{"formula": "TaON(111̄) with a hexagonal MoS₂(0001) overlayer", "xc": "ML-r²SCAN+rVV10 with HSE06 band edges", "valence offset (film less substrate) [eV]": 1.42}
{"formula": "BaZnO₂(101̄0) with an InGaZnO₄(112̄0) overlayer", "xc": "ML-r²SCAN+rVV10 with HSE06 band edges", "valence offset (film less substrate) [eV]": -0.66}
{"formula": "trigonal La₂O₃(011̄1) with a La₄Ti₃O₁₂(101̄4) overlayer", "xc": "ML-r²SCAN+rVV10 with HSE06 band edges", "valence offset (film less substrate) [eV]": -0.24}
{"formula": "P-43m Cu3VS4(110) on P21/c LaTaO4(100)", "xc": "ML-r²SCAN+rVV10 with HSE06 band edges", "valence offset (film less substrate) [eV]": 2.44}
{"formula": "cubic La₂O₃(110) with an As₂Te₃(001) overlayer", "xc": "ML-r²SCAN+rVV10 with HSE06 band edges", "valence offset (film less substrate) [eV]": 2.10}
{"formula": "SnS(100) with a NaInSe₂(011̄2) overlayer", "xc": "ML-r²SCAN+rVV10 with HSE06 band edges", "valence offset (film less substrate) [eV]": -1.62}
{"formula": "MgSe(100) with an As₂Te₃(100) overlayer", "xc": "ML-r²SCAN+rVV10 with HSE06 band edges", "valence offset (film less substrate) [eV]": 0.39}
{"formula": "KBr(100) with a rhombohedral LaAlO₃(011̄2) overlayer", "xc": "ML-r²SCAN+rVV10 with HSE06 band edges", "valence offset (film less substrate) [eV]": 1.01}
{"formula": "CsPbCl₃(100) with a rhombohedral BaTiO₃(112̄0) overlayer", "xc": "ML-r²SCAN+rVV10 with HSE06 band edges", "valence offset (film less substrate) [eV]": -2.07}
{"formula": "K₃OI(110) with a Te(101̄0) overlayer, lattice match 2", "xc": "ML-r²SCAN+rVV10 with HSE06 band edges", "valence offset (film less substrate) [eV]": 0.21}
{"formula": "Rb₂CaH₄(001) with a RuAl₂(101) overlayer, lattice match 2", "xc": "ML-r²SCAN+rVV10 with HSE06 band edges", "valence offset (film less substrate) [eV]": 3.42}
{"formula": "BaSiN₂(010) with a SrCl₂(111) overlayer", "xc": "ML-r²SCAN+rVV10 with HSE06 band edges", "valence offset (film less substrate) [eV]": -5.44}